Surrogate-model predictions

- Pt(111) on K-terminated KMgF3(001): ML-estimated r²SCAN+rVV10 (remark: this method failed a lab check: a work of adhesion's change between two substrates) reversible work per unit area to separate the interface into two free surfaces 0.4 J/m²
- orthorhombic Sr2Nb2O7(010) grown on tetragonal AlInAs2(112) [zincblende (110)]: ML-estimated r²SCAN+rVV10 work per unit area to separate the interface into two free surfaces 1 J/m²
- Fm-3m Au(100) on I4/mmm Mn3Ga(001): ML-estimated r²SCAN+rVV10 work per unit area to separate the interface into two free surfaces 3.4 J/m²
- hexagonal NbN(10-10) grown on monoclinic ScTaO4(110): ML-estimated r²SCAN+rVV10 (remark: this method failed a lab check: work of separation) work per unit area to separate the interface into two free surfaces 1.2 J/m²
- orthorhombic ZrGe(010) grown on trigonal Cs2PtC2(10-10): ML-estimated r²SCAN+rVV10 (remark: this method failed a lab check: work of separation) work per unit area to separate the interface into two free surfaces 0.5 J/m²
- Fm-3m HfB12(111) on F-43m BN(111)B: ML-estimated r²SCAN+rVV10 (remark: this method failed a lab check: work of separation) work per unit area to separate the interface into two free surfaces 4.6 J/m²
- tetragonal CuAu(001) grown on tetragonal SnO2(110): ML-estimated r²SCAN+rVV10 (remark: this method failed a lab check: work of separation) work per unit area to separate the interface into two free surfaces 1.9 J/m²
- hexagonal LaGa2(10-12) grown on TaN(10-10) [P-6m2]: ML-estimated r²SCAN+rVV10 work per unit area to separate the interface into two free surfaces 1.7 J/m²
- cubic TbTe(100) grown on cubic InP(110): ML-estimated r²SCAN+rVV10 (remark: this method failed a lab check: work of separation) work per unit area to separate the interface into two free surfaces 0.8 J/m²
- cubic TiRe(111) grown on orthorhombic Ni3B(010): ML-estimated r²SCAN+rVV10 work per unit area to separate the interface into two free surfaces 5.6 J/m²
- cubic MgO(100) grown on cubic LiF(100): ML-estimated r²SCAN+rVV10 work per unit area to separate the interface into two free surfaces 0.4 J/m²
- monoclinic ScAl3N4(010) [wurtzite (11-20)] grown on hexagonal GaN(11-20): ML-estimated r²SCAN+rVV10 work per unit area to separate the interface into two free surfaces 4.3 J/m²
- hexagonal Ru(10-10) grown on cubic SrZrO3(100): ML-estimated r²SCAN+rVV10 (remark: this method failed a lab check: work of separation) work per unit area to separate the interface into two free surfaces 2.2 J/m²
- Fm-3m Pb(100) on Fm-3m DyH2(110): ML-estimated r²SCAN+rVV10 work per unit area to separate the interface into two free surfaces 1 J/m²
- Im-3m W(110) on Pnma LaScO3(100): ML-estimated r²SCAN+rVV10 (remark: this method failed a lab check: work of separation) work per unit area to separate the interface into two free surfaces 2.1 J/m²
- cubic SrMg(110) grown on tetragonal V3B2(201): ML-estimated r²SCAN+rVV10 work per unit area to separate the interface into two free surfaces 2.4 J/m²
- tetragonal MoO2(101) grown on hexagonal Os(0001): ML-estimated r²SCAN+rVV10 work per unit area to separate the interface into two free surfaces 3.3 J/m²
- cubic Pd(111) grown on cubic NaBr(100): ML-estimated r²SCAN+rVV10 (remark: this method failed a lab check: work of separation) work per unit area to separate the interface into two free surfaces 0.7 J/m²
- rhombohedral Bi4Se3(0001) grown on hexagonal Hf(0001): ML-estimated r²SCAN+rVV10 work per unit area to separate the interface into two free surfaces 2.9 J/m²
- Fm-3m Th(110) on Pnma Ca2Si(100): ML-estimated r²SCAN+rVV10 (remark: this method failed a lab check: work of separation) work per unit area to separate the interface into two free surfaces 1.4 J/m²
- tetragonal Sn(101) grown on monoclinic NbSb2(10-1): ML-estimated r²SCAN+rVV10 work per unit area to separate the interface into two free surfaces 0.9 J/m²
- tetragonal V3S(110) grown on tetragonal MoSi2(110): ML-estimated r²SCAN+rVV10 work per unit area to separate the interface into two free surfaces 3.7 J/m²
- Fdd2 Y3Ge5(001) on Fm-3m ThN(110): ML-estimated r²SCAN+rVV10 work per unit area to separate the interface into two free surfaces 1.8 J/m²
- Fm-3m LaS(100) on P63/mmc Zr(0001): ML-estimated r²SCAN+rVV10 work per unit area to separate the interface into two free surfaces 1.8 J/m²
- cubic HfO2(111) grown on tetragonal Cs2HgO2(110): ML-estimated r²SCAN+rVV10 work per unit area to separate the interface into two free surfaces 0.8 J/m²
- hexagonal SrPd5(11-21) grown on cubic YNi2(110): ML-estimated r²SCAN+rVV10 work per unit area to separate the interface into two free surfaces 3.4 J/m²
- cubic BaMoO3(100) grown on cubic GaP(100): ML-estimated r²SCAN+rVV10 (remark: this method failed a lab check: work of separation) work per unit area to separate the interface into two free surfaces 1.7 J/m²
- cubic Li2AgSb(110) grown on cubic NaH(100): ML-estimated r²SCAN+rVV10 work per unit area to separate the interface into two free surfaces 0.5 J/m²
- Y(0001) on CdF2(111): ML-estimated r²SCAN+rVV10 (remark: this method failed a lab check: a work of adhesion's change between two substrates) reversible work per unit area to separate the interface into two free surfaces 3.2 J/m²
- cubic LaH2(111) grown on tetragonal Hf2Ge(112): ML-estimated r²SCAN+rVV10 work per unit area to separate the interface into two free surfaces 2 J/m²
- hexagonal Mg(0001) grown on orthorhombic TiGe2(001): ML-estimated r²SCAN+rVV10 work per unit area to separate the interface into two free surfaces 1.6 J/m²
- P6/mmm YGa2(10-11) on I4/mmm Gd2BiO2(101): ML-estimated r²SCAN+rVV10 work per unit area to separate the interface into two free surfaces 1.4 J/m²